Approximate values: calculated results with some random noise added.

For Be replacing Ga at the interface between InAs and the GaSb(001) substrate (1.33×10¹⁴ per cm²), the approximate HSE06 energy of segregation to the interface from within GaSb is -0.05 eV.
For the energy of segregation to the interface from within In0.5Al0.5P for Sc in place of Al, Ga or In at the interface of In0.5Al0.5P on In0.5Ga0.5P(001) (1.55×10¹⁴ per cm²), the approximate r2SCAN value is about -0.1 eV.
Applied to Ge in place of Al or Ga at the interface of Al0.25Ga0.75As on GaAs(001) (1.56×10¹⁴ per cm²), approximate r2SCAN gives the energy of segregation to the interface from within Al0.25Ga0.75As as about 0.03 eV.
System: F (interstitial) at the boundary between the Si0.5Ge0.5 layer and the underlying Si(110) (1.19×10¹⁴ per cm²) (remark: the alloy is an ordered stand-in); functional: approximate HSE06; energy of segregation to the interface from within Si0.5Ge0.5: 0.0 eV.
Question: For B_Ge or B_Si at the Ge/Si(110) interface (0.8×10¹⁴ per cm²), what is the dopant segregation energy (interface minus Si bulk) in approximate r2SCAN? Answer: about -0.3 eV.
This section concerns Al in place of Ga or In at the interface of In0.5Ga0.5As on InP(001) (1.43×10¹⁴ per cm²), whose energy of segregation to the interface from within In0.5Ga0.5As in approximate HSE06 is about -0.1 eV.
Within approximate r2SCAN, the energy of segregation to the interface from within GaAs for Si substituting for Al or Ga at the AlAs/GaAs(001) interface (0.78×10¹⁴ per cm²) comes to 0.1 eV.
Approximate r2SCAN puts the energy of segregation to the interface from within InAs for the InAs/GaSb(001) heterojunction with an interfacial H interstitial (1.33×10¹⁴ per cm²) at -0.06 eV.
The approximate r2SCAN number for the dopant segregation energy (interface minus Si bulk) of Si0.5Ge0.5 on (110) Si with C substitution for either Ge or Si at the interface (1.19×10¹⁴ per cm²) (remark: the alloy is an ordered stand-in) is about -0.1 eV.
For the energy of segregation to the interface from within In0.5Ga0.5As for the In0.5Ga0.5As/InP(001) heterojunction with an interfacial Cu interstitial (1.43×10¹⁴ per cm²), the approximate HSE06 value is 0.13 eV.
Question: For Ge substituting for Al or Ga at the Al0.5Ga0.5As/GaAs(001) interface (0.78×10¹⁴ per cm²), what is the energy of segregation to the interface from within GaAs in approximate r2SCAN? Answer: -0.08 eV.
